Neural-network predictions (not simulated directly)

ML-HSE run on K2NO2Br (Pbca) (remark: without LO-TO splitting) finished: top zone-centre optical mode = 1644 cm^-1
ML-HSE run on MgCuAgSiTe4 (P4/mmm) finished: predicted band gap = 0.77 eV
ML-r2SCAN+U run on CrNbO4 (P-1) finished: rigidity modulus = 94 GPa
ML-r²SCAN run on Sr2Mn2OS2F2 (I4/mmm) finished: rigidity modulus = 41.8 GPa